## Zr3SiO8 [I-42m]
ML-DFT (r2SCAN) results
polaron binding energy for electrons: 251 meV

## Al2WO6 [P-31m]
ML-DFT (r2SCAN) results
polaron binding energy for electrons: 327 meV

## K2PdS3Br11Cl7 [I4/mmm]
ML-r²SCAN+rVV10 and r²SCAN results
polaron binding energy for electrons: 35 meV

## In3Ag2GeCS5 [P-1]
ML-DFT (r2SCAN) results
polaron binding energy for electrons: 24 meV

## Gd2IrO5 [C222]
ML-DFT (r2SCAN) results
polaron binding energy for electrons: 164 meV

## Ca3SrSi8O8N8 [P1]
ML-DFT (r2SCAN) results
polaron binding energy for electrons: 149 meV

## Ca3Al6Se4S8 [P2_1/c]
ML-DFT (r2SCAN) results
polaron binding energy for electrons: 89 meV

## K2ZrGe2O7 [C2/c]
ML-DFT (r2SCAN) results
polaron binding energy for electrons: 157 meV

## Ca2Ge3SeS7 [R3m]
ML-r²SCAN+rVV10 and r²SCAN results
polaron binding energy for electrons: 37 meV

## Y2SeO2 [Immm]
ML-r²SCAN+rVV10 and r²SCAN results
polaron binding energy for electrons: 98 meV

## Zn7Cd3Sb4Te7Se [Cm]
ML-DFT (r2SCAN) results
polaron binding energy for electrons: 5 meV

## Ba2Zr3VF20 [P1]
ML-r²SCAN+rVV10 and r²SCAN results
polaron binding energy for electrons: 306 meV

## Zn2Te3H4SeO16 [P2_1]
ML-DFT (r2SCAN) results
polaron binding energy for electrons: 156 meV

## SrAgVO4 [Pnma]
ML-DFT (r2SCAN) results
polaron binding energy for electrons: 169 meV

## Li3As [P6_3/mmc]
ML-DFT (r2SCAN) results
polaron binding energy for electrons: 30 meV

## Sr3Ga2Se6 [R3]
ML-DFT (r2SCAN) results
polaron binding energy for electrons: 31 meV

## BaCa3Si2 [Pmc2_1]
ML-DFT (r2SCAN) results
polaron binding energy for electrons: 13 meV

## BHS [R3m]
ML-r²SCAN+rVV10 and r²SCAN results
polaron binding energy for electrons: 29 meV

## Lu3SnSb3Se6S8 [P-1]
ML-r²SCAN+rVV10 and r²SCAN results
polaron binding energy for electrons: 31 meV

## SrNd2Te4 [P2/m]
ML-r²SCAN+rVV10 and r²SCAN results
polaron binding energy for electrons: 24 meV

## Cd9TeSe2O18 [P1]
ML-DFT (r2SCAN) results
polaron binding energy for electrons: 79 meV

## KCu2ICl2 [P2_1/m]
ML-r²SCAN+rVV10 and r²SCAN results
polaron binding energy for electrons: 42 meV

## Hf2SnN3O12F3 [Pm]
ML-DFT (r2SCAN) results
polaron binding energy for electrons: 336 meV

## MgZnCdF6 [P312]
ML-DFT (r2SCAN) results
polaron binding energy for electrons: 181 meV

## Sr3TeO6 [P2_1/c]
ML-DFT (r2SCAN) results
polaron binding energy for electrons: 144 meV

## Ag2CdSnS4 [I-4]
ML-DFT (r2SCAN) results
polaron binding energy for electrons: 10 meV

## MgZn3Cu6Ni2O12 [P1]
ML-DFT (r2SCAN) results
polaron binding energy for electrons: 94 meV

## Mg4(CN2)N2 [P-3]
ML-DFT (r2SCAN) results
polaron binding energy for electrons: 95 meV

## Sr3WN4 [Pmn2_1]
ML-DFT (r2SCAN) results
polaron binding energy for electrons: 95 meV

## CoScZrO5 [Pbca]
ML-DFT (r2SCAN) results
polaron binding energy for electrons: 237 meV

## YVCu5O7 [Pbcm]
ML-DFT (r2SCAN) results
polaron binding energy for electrons: 99 meV

## RhSbO4 [I4_1md]
ML-DFT (r2SCAN) results
polaron binding energy for electrons: 43 meV